Approximate values from a learned model for possibly hypothetical materials (not first-principles results)

Cr(110) on YAlO3(010) (orthorhombic perovskite structure) / ML-r2SCAN+rVV10 (remark: this method failed a lab check) / ideal work of separation: 2.7 J/m²
Cu3Au (111)/TaSi2 (11−21) interface / ML-r2SCAN+rVV10 (remark: this method failed a lab check) / ideal work of separation: 3.0 J/m²
Co (0001)/W-terminated W2B (001) interface / ML-r2SCAN+rVV10 (remark: this method failed a lab check) / ideal work of separation: 5.4 J/m²
Li (110)/β-gallia-structured Al2O3 (100) interface / ML-r2SCAN+rVV10 (remark: this method failed a lab check) / ideal work of separation: 0.5 J/m²
Cu (111)/CaF2 (111) interface / ML-r2SCAN+rVV10 (remark: this method failed a lab check) / ideal work of separation: 0.4 J/m²
Sn (100)/Mo-terminated Mo2B (001) interface / ML-r2SCAN+rVV10 (remark: this method failed a lab check) / ideal work of separation: 3.2 J/m²
Bi (0001)/SrVO3 (110) interface / ML-r2SCAN+rVV10 (remark: this method failed a lab check) / ideal work of separation: 0.4 J/m²
Ir (111)/MgF2 (110) interface / ML-r2SCAN+rVV10 (remark: this method failed a lab check) / ideal work of separation: 0.6 J/m²